Estimates, from a fitted model

Table. ML-estimated Debye temperature [kelvins].
LuCoPt: 238
SnMn2Ge3Te7: 183
Cr0.74Ru0.26: 492
Cu2EuP2 (I4/mmm, #139): 294
Co6.97Mo6.03: 409
TeFeP: 490
LaS2PSn: 263
TmRh2Si: 337
YTaSn2Pt2: 295
MoMgSb4: 290
TlMn: 183
CuSrSb2 (Pnma, #62): 231
Al3Sc0.79Ti0.21: 562
Zr2Fe0.17Pd0.83: 218
Co5Gd3O12: 487
Sr0.15Co0.85As2.92: 380
HoAs2Si2: 337
Na2Pb2Ta2O: 178
FeI3: 120
Be2K3B5O11: 498
Fe0.8Pd0.2As2: 441
La0.21Y0.79: 200
Au2CdTb2: 188
AlSn2Ta5: 280